Surrogate-model predictions

film of Mo2N(001) on tetragonal GeO2(110) | ML-r2SCAN+rVV10 (remark: this method failed a lab check: work of separation) | interfacial work of separation: 2.11 J/m2
Fd-3m LuRh2(110) on P-3m1 Hf2N2S(01-11) | ML-r2SCAN+rVV10 (remark: this method failed a lab check: work of separation) | interfacial work of separation: 2.12 J/m2
film of HfSe2(0001) on cubic GaN(111)A | ML-r2SCAN+rVV10 | interfacial work of separation: 1.19 J/m2
P6/mmm YGa2(10-11) on R-3m NaRhO2(0001) | ML-r2SCAN+rVV10 (remark: this method failed a lab check: work of separation) | interfacial work of separation: 0.78 J/m2
film of Zr(0001) on LaRhO3(100) | ML-r2SCAN+rVV10 (remark: this method failed a lab check: work of separation) | interfacial work of separation: 5.87 J/m2
P63/mcm Ti5Si3(0001) on P63mc Ru7B3(0001) | ML-r2SCAN+rVV10 | interfacial work of separation: 5.32 J/m2
Pnma LaYO3(100) on P-3m1 Pr2O2S(0001) | ML-r2SCAN+rVV10 | interfacial work of separation: 1.38 J/m2
film of Ni3Se2(01-12) on TiTc(100) | ML-r2SCAN+rVV10 | interfacial work of separation: 3.13 J/m2